Values estimated by a neural network for materials that may not exist (not first-principles results).

Calculations on Ni(111) bonded to YOF(0001) (rhombohedral oxyfluoride structure) with ML-r²SCAN+rVV10 with HSE06 band edges yield an electron barrier of 3.14 eV.

Calculations on Cd(0001) bonded to BeAl2O4(100) (olivine structure) with ML-r²SCAN+rVV10 with HSE06 band edges yield an electron barrier of 4.58 eV.

With ML-r²SCAN+rVV10 with HSE06 band edges, we obtain for CuZn(110) bonded to SnO(001) (litharge structure) an electron barrier of -0.26 eV.

With ML-r²SCAN+rVV10 with HSE06 band edges, we obtain for Rh(111) bonded to MgTiO3(0001) (ilmenite structure) an electron barrier of 2.28 eV.

With ML-r²SCAN+rVV10 with HSE06 band edges, we obtain for Ir(111) on LiYF4(101) (scheelite structure) an electron barrier of 5.00 eV.

Calculations on Os(0001) bonded to CaTiO3(100) (orthorhombic perovskite structure) with ML-r²SCAN+rVV10 with HSE06 band edges yield an electron barrier of 0.33 eV.

Calculations on Ag(001) bonded to LiF(001) (rock salt structure) with ML-r²SCAN+rVV10 with HSE06 band edges yield an electron barrier of 6.07 eV.

With ML-r²SCAN+rVV10 with HSE06 band edges, we obtain for Pd(111) on Li2O(111) (antifluorite structure) an electron barrier of 5.19 eV.